Surrogate-model predictions

Task: estimate the estimated r2SCAN+rVV10 result for Fm-3m Pb(110) on I23 Bi12SiO20(100) (remark: this method failed a lab check: work of separation).
Answer: separation work 0.76 J/m2